an ML model of the study of a defect (r2SCAN+rVV10, against HSE06's band edges) gives Cl on O's site in Ra2OIF (C2/m) (remark: further charges may be stable) a mid-gap defect formation energy in the most favourable chemical-potential limit of 0.12 eV.

ML-r²SCAN gives Ir3Mn/a-Al2O3 (remark: a learned potential made the glass) an unrelaxed interfacial separation energy per unit area of 1.56 J/m².

ML-r2SCAN+rVV10 with HSE06 band edges gives a Ta3N5(110)/MgSiAs2(100) stack a valence-band edge of Ta3N5 above that of MgSiAs2 of -1.52 eV.

ML-r2SCAN+rVV10 with HSE06 band edges predicts that a TiO(20-1)/ZnO(0001)A Schottky contact (remark: this method failed a lab check) has an electron Schottky barrier of -0.05 eV.

ML-r2SCAN+rVV10 predicts that AgCu2PS4(110)/cubic HfO2(111) (remark: this method failed a lab check) has an interface separation energy of 0.45 J/m².

ML-r²SCAN gives the (110) surface of Nb2CoPd (P4/mmm) a vacuum work function of 4.28 eV.

ML-r2SCAN with HSE06's shift predicts that a-Sc2O3–TiO2–P2O5 (39.1 mol% Sc2O3, 43.8 mol% TiO2, 17.2 mol% P2O5) (remark: a learned potential made the glass; this method failed a lab check) has an estimated Tauc gap energy E_T of 4.48 eV.

ML-HSE06 predicts that Nd5 O20 P2 V3 (P4_2/nmc) (remark: 4f levels left out) has an estimated E_g of 4.41 eV.

ML-DD-RSH-CAM predicts that C on N's site in Mg8B5N10I (Imma) (remark: further charges may be stable) has a (0/-) thermodynamic transition level above the valence band edge of 3.04 eV.

ML-HSEsol predicts that Be1 Br2 I4 In4 (P4/mnc) has an estimated E_g of 2.12 eV.

ML-r2SCAN, quasi-harmonic to first order predicts that La4 Lu6 O35 Pt10 (R-3) has a r²SCAN orientation-averaged coefficient of linear thermal expansion at 300 K of 6.1 ppm/°C.

ML-r²SCAN predicts that an amorphous SiO2/HfO2 gate stack with 50% Mg–50% Sr oxide dipole layer (remark: a learned potential made the glass; this method failed a lab check; the HfO2 is largely crystalline) has a ΔVt of -0.820 V.

ML-HSE06 gives Mg1 Mn3 Nb1 O8 (Cm) an electronic contribution to the dielectric constant of 4.55.

ML-r²SCAN predicts that Mg1 Mo1 Pd6 (P4/mmm) has an estimated E_g of 0.00 eV.

ML-r²SCAN predicts that the (221) surface plane of Al1 Fe3 Ge1 Si2 (Pmma) has a vacuum work function of 4.63 eV.

ML-r2SCAN, quasi-harmonic to first order gives Hf4CoGa (P4/mcc) a r²SCAN orientation-averaged coefficient of linear thermal expansion at 300 K of 9.0 ppm/°C.

ML-r²SCAN gives a neutral silicon-site vacancy in Sc2 Si1 Te2 Zn5 (P4/mbm) (Si-rich) a ΔE_f of 0.94 eV.

ML-r²SCAN predicts that Hf2 Rh1 (Fd-3m) has an intrinsic resistivity at 300 K of 175 micro-ohm cm.

ML-r2SCAN+rVV10 predicts that the Cd(0001)/1L-PtSe2 junction has an unrelaxed separation energy per unit area of 0.57 J/m².

ML-r2SCAN+rVV10 with HSE06 band edges predicts that the Sc(10-10)/1L-InSe junction (remark: this method failed a lab check) has an electron Schottky barrier of 0.94 eV.

ML-r²SCAN gives the (110) surface plane of Ca1 Ge1 O5 Sn1 (C2/c) (from the bulk band edges) an IP of 7.89 eV.

ML-r2SCAN with HSE06's shift gives a-Al2O3–La2O3–SrO–SiO2 (28.7 mol% Al2O3, 18.4 mol% La2O3, 33.8 mol% SrO, 19.1 mol% SiO2) (remark: a learned potential made the glass; this method failed a lab check) an estimated Tauc gap energy E_T of 5.77 eV.

ML-r2SCAN+rVV10 predicts that FeRh(110)/Ba2ZnO3(001), lattice match 2 (remark: this method failed a lab check) has an interface separation energy of 1.37 J/m².

ML-r2SCAN+rVV10 gives amorphous Pd49W25P20Li6 oxide (remark: a learned potential made the glass) a density ρ of 5.27 g/cm3.

ML-r2SCAN+rVV10 with HSE06 band edges predicts that a TaNi2(110)/CdP2(100) Schottky contact (remark: this method failed a lab check) has an electron Schottky barrier of 1.00 eV.

ML-r2SCAN+rVV10 with HSE06 band edges predicts that monolayer BiOCl on Ti3C2Cl2 (remark: this method failed a lab check) has an electron Schottky barrier of -0.02 eV.

ML-r2SCAN+U predicts that the (110) surface plane of B2 F8 Ni1 (C2/c) (from the bulk band edges) has an IP of 10.26 eV.

ML-HSE06 + SOC gives Al0.625Ga0.375P/MgS on GaAs0.625Sb0.375(110) (remark: this method failed a lab check) a conduction-band edge of MgS above that of Al0.625Ga0.375P of 0.49 eV.

ML-r2SCAN+rVV10 gives Cs2NaCeBr6 double perovskite an estimated E_g of 1.38 eV.

ML-r²SCAN predicts that the (105) surface plane of Cd5 Ni1 O8 Pd2 (I4/mmm) has a surface energy per unit area of 1.05 J/m².

ML-r²SCAN predicts that a-HfO2–SiO2–Al2O3 (78.9 mol% HfO2, 15.8 mol% SiO2, 5.3 mol% Al2O3) (remark: a learned potential made the glass) has an ε_s of 15.2.

ML-r2SCAN+rVV10 with HSE06 band edges gives I vacancy in LiPbI3 (R-3) (in the growth that favours it most) (remark: further charges may be stable) a formation energy ΔE_f with the Fermi level at the center of the bandgap of 1.08 eV.